A fitted model's guesses for materials that may not exist.

crystal	symmetry	method	result
BaS3 (101)/AgAlO2 (11-20) junction	-	ML-r²SCAN+rVV10 with HSE06 band edges	CBM of BaS3 relative to AgAlO2 0.39 eV
FeSnMoO6	P42nm	ML-r²SCAN+U	mass per unit volume 6.01 g/cc
RbLiCdTe2	I-4m2	ML-r²SCAN+rVV10	estimated lowest direct energy gap with spin–orbit effects 1.73 eV
TlYSiO4	Pnma, orthorhombic	an ML model of an independent-particle absorption spectrum (r²SCAN, shifted to HSE06's gap)	optical constant n at 589 nm 2.01